Calculated results with some random noise added

Crystal & Symmetry & System & Method & Remark & Result \\
\hline
crystalline InGaZnO4, with Ga and Zn ordered in rows & - & substitutional Mg on the Zn site adjacent to a single F atom replacing O & approximate HSE06 & - & binding energy (positive if they attract) (F_O(+1) + Mg_Zn(0) → F_O–Mg_Zn(+1)) -0.04 eV \\
Al2O3 & C2/m & Mg migration by the vacancy mechanism, θ-phase, on Al's site, paired with a vacancy of Al, charge -4 & approximate HSE06 & - & migration barrier (along [0 1 0]) 2.84 eV \\
Hf0.5Zr0.5O2 in hafnia's polar orthorhombic form, with Hf and Zr in alternate (001) planes & - & Mg on the Hf site & approximate HSE06 & the host may rearrange around Mg_Hf(0) & energy of the 0/-1 transition below the conduction band bottom 5.04 eV \\
monoclinic ZrO2 & - & -5 state of the Ga_Zr-V_Zr pair & approximate r2SCAN & The guest and the vacancy have formal charges of one sign, so they may repel, and be kept together only by the definition & activation energy for migration (along [0 1 0]) 1.81 eV \\
CdTe & - & Cl interstitial with charge -1, zinc-blende & approximate r2SCAN & - & migration energy (in all three dimensions) 1.03 eV \\
diamond cubic Si & Fd-3m & single Ni interstitial and Ga on the Si sublattice on neighbouring sites & approximate HSE06 & - & Fermi-level-dependent binding energy at the valence band's top 0.9 eV \\
B1 MgO & - & Mg vacancy beside an Al_Mg substitution & approximate HSE06 & - & binding energy (positive if they attract) (Al_Mg(+1) + v_Mg(0) → Al_Mg–v_Mg(+1)) 0.51 eV \\
SrTiO3 & - & Ni interstitial [+2], tetragonal & approximate r2SCAN & At the highest saddle the closed shell isn't the lowest electronic state; If the spin changes on the way, to 2 unpaired electrons, the barrier in r2SCAN could be as low as 1.77 eV; If the spin changes on the way, to 2 unpaired electrons, the barrier in HSE06 could be as low as 1.78 eV & migration energy (in all three dimensions) 3.15 eV \\
wurtzite AlN & - & nearest-neighbor pair of a V_Al vacancy and substitutional magnesium on the aluminum sublattice & approximate HSE06 & Mg_Al–v_Al can rearrange into a lower defect; v_Al can rearrange into a lower defect & stabilization energy of the pair in Mg_Al(-1) + v_Al(-2) → Mg_Al–v_Al(-3) -0.48 eV \\
InP & F-43m & S migration by the vacancy mechanism, zinc-blende, on P's site, paired with a vacancy of P, charge +2 & approximate r2SCAN & The guest and the vacancy have formal charges of one sign, so they may repel, and be kept together only by the definition & diffusion barrier (in all three dimensions) 2.44 eV \\
bixbyite In2O3 & - & 1NN complex of the Hf-on-In substitution with the Zn-on-In substitution & approximate HSE06 & - & fixed-charge binding energy for Hf_In(+1) + Zn_In(-1) → Hf_In–Zn_In(0) 0.68 eV \\
wurtzite GaN & - & substitutional In on the Ga site and Sc substituting for Ga on neighbouring sites & approximate HSE06 & - & binding energy evaluated at the valence band's top 0.3 eV \\
bulk hexagonal BN & - & N on B's site next to N on B's site & approximate HSE06 & - & energy gain upon N_B(0) + N_B(0) → N_B–N_B(0) -0.08 eV \\
zinc-blende GaAs & F-43m & one As atom in place of a host Ga atom in the first coordination shell of one Si atom in place of a host Ga atom & approximate HSE06 & - & binding energy of the neutral pair 0.63 eV \\
β-Ga2O3 & - & Cl-on-O substitution directly beside substitutional Zn on the Ga site & approximate HSE06 & - & pair binding energy (Cl_O(+1) + Zn_Ga(-1) → Cl_O–Zn_Ga(0)) 1.03 eV \\
cubic Sc2O3 & Ia-3 & Si on Sc's site next to interstitial H & approximate HSE06 & - & complex binding energy for total charge -2 -0.79 eV \\
rhombohedral perovskite LaAlO3 & - & Mg on Al's site next to Mg on Al's site & approximate HSE06 & - & charge-conserving binding energy for Mg_Al(-1) + Mg_Al(-1) → Mg_Al–Mg_Al(-2) -0.12 eV \\
monoclinic HfO2 & P21/c & Zr-on-Hf substitution paired with one W atom in place of a host Hf atom at nearest-neighbour distance & approximate HSE06 & - & ε(0/-1) − E_V 5.54 eV \\
bulk 2H-MoS2 & - & nearest-neighbour configuration of one Re atom in place of a host Mo atom and one F atom in place of a host S atom & approximate HSE06 & the donor level of Re_Mo is probably too deep & energy lowering upon pairing, F_S(-1) + Re_Mo(0) → F_S–Re_Mo(-1) 0.57 eV \\
rutile SnO2 & - & Ga on Sn's site next to Ga on Sn's site & approximate HSE06 & the host may rearrange around Ga_Sn–Ga_Sn(+1) & transition level below conduction band (+1/0) 2.77 eV \\
SnO & - & N_O + V_O complex with charge +1, tetragonal & approximate HSE06 & - & activation energy for migration (within the (0 0 1) plane) 1.62 eV \\
quartz (SiO2) & P3221 & C occupying one Si site and the C_Si substitutional defect on neighbouring sites & approximate HSE06 & the host may rearrange around C_Si–C_Si(-2); some electrons of C_Si–C_Si(-2) may be the host's own; some electrons of C_Si(-2) may be the host's own; the host may rearrange around C_Si(-2) & binding energy (Fermi level at the conduction band's bottom) 1.48 eV \\
hexagonal La2O3 & - & V_O defect and the F_O substitutional defect side by side & approximate HSE06 & - & thermodynamic charge transition level (-2/-3) from the valence band 4.91 eV \\
TiO2 & I41/amd & Ge migration by the interstitial mechanism, anatase, charge +4 & approximate r2SCAN & - & long-range migration barrier (in all three dimensions) 1.09 eV \\